Estimated by a model fitted to DFT

P63/mmc Ta3AlC2(0001) on P21/c ZnAs2(100) by ML-r2SCAN+rVV10 (remark: this method failed a lab check: work of separation) -> separation work 2.14 J m-2
orthorhombic SrNbO3(101) deposited on perovskite KMgH3(100) by ML-r2SCAN+rVV10 (remark: this method failed a lab check: work of separation) -> separation work 1.11 J m-2
cubic CsF(100) deposited on trigonal BaSb2O6(11-20) by ML-r2SCAN+rVV10 -> separation work 0.43 J m-2
hexagonal NbSe2(0001) deposited on tetragonal Zr2Ni(211) by ML-r2SCAN+rVV10 -> separation work 2.69 J m-2
cubic SrMg(110) deposited on rock-salt NdS(100) by ML-r2SCAN+rVV10 -> separation work 0.82 J m-2
I41/amd Mo2N(101) on Fm-3m TaC(100) by ML-r2SCAN+rVV10 -> separation work 3.67 J m-2
Pm-3m PrHg(111) on P4/ncc Sr3SiO5(110) by ML-r2SCAN+rVV10 (remark: this method failed a lab check: work of separation) -> separation work 1.59 J m-2
Pm-3m TmAu(100) on Pnma Sr2Si(100) by ML-r2SCAN+rVV10 (remark: this method failed a lab check: work of separation) -> separation work 1.62 J m-2